Machine-learning estimates, not calculations

{"formula": "Na₂PtO₂(001) covered by Mo₂C(010)", "xc": "estimated r2SCAN+rVV10", "remark": "this method failed a lab check: work of separation", "work of interfacial separation [J/m2]": 1.57}